{"compound": "C10H14BaN4O4", "space_group": "P-1", "method": "ML-r2SCAN+rVV10", "energy of the next conduction band above the lowest one [eV]": 0.03}
{"compound": "Ge3H7O5As", "space_group": "P2_1/c", "method": "ML-r2SCAN+rVV10", "energy of the next conduction band above the lowest one [eV]": 0.04}
{"compound": "SrSb2ScO6", "space_group": "R3", "method": "ML-DFT (r2SCAN)", "energy of the next conduction band above the lowest one [eV]": 2.58}
{"compound": "CsBaPSe4", "space_group": "Pnma", "method": "ML-r2SCAN+rVV10", "energy of the next conduction band above the lowest one [eV]": 0.24}
{"compound": "Cs2W3O10", "space_group": "P-1", "method": "ML-DFT (r2SCAN)", "energy of the next conduction band above the lowest one [eV]": 0.02}
{"compound": "CaIn4Sb2O12", "space_group": "I4/m", "method": "ML-DFT (r2SCAN)", "energy of the next conduction band above the lowest one [eV]": 2.76}
{"compound": "Cs2TiSeO6", "space_group": "R3", "method": "ML-DFT (r2SCAN)", "energy of the next conduction band above the lowest one [eV]": 1.62}
{"compound": "RbKC4N6", "space_group": "C2/c", "method": "ML-DFT (r2SCAN)", "energy of the next conduction band above the lowest one [eV]": 0.10}
{"compound": "CaV2TeO8", "space_group": "C2/m", "method": "ML-DFT (r2SCAN)", "energy of the next conduction band above the lowest one [eV]": 0.38}
{"compound": "K4SrPt4PbO12", "space_group": "Cm", "method": "ML-DFT (r2SCAN)", "energy of the next conduction band above the lowest one [eV]": 0.18}
{"compound": "TlSrBiS3", "space_group": "Pnma", "method": "ML-DFT (r2SCAN)", "energy of the next conduction band above the lowest one [eV]": 0.01}
{"compound": "Ba2TiOF6", "space_group": "Cc", "method": "ML-DFT (r2SCAN)", "energy of the next conduction band above the lowest one [eV]": 0.04}
{"compound": "Ca2Ti2SnSe8", "space_group": "C2/m", "method": "ML-DFT (r2SCAN)", "energy of the next conduction band above the lowest one [eV]": 0.41}
{"compound": "CH8SnN", "space_group": "C2/c", "method": "ML-r2SCAN+rVV10", "energy of the next conduction band above the lowest one [eV]": 0.24}
{"compound": "Pd2SnF8", "space_group": "C2/m", "method": "ML-DFT (r2SCAN)", "energy of the next conduction band above the lowest one [eV]": 0.30}
{"compound": "MgIn2Cl4", "space_group": "Pbam", "method": "ML-DFT (r2SCAN)", "energy of the next conduction band above the lowest one [eV]": 0.14}